Properties predicted by machine learning for possibly hypothetical materials.

With ML-r2SCAN+rVV10, we obtain for the (10-10) surface plane of Ho3Mg2Sn (P63/mmc) a surface energy per unit area of 1.13 J/m^2.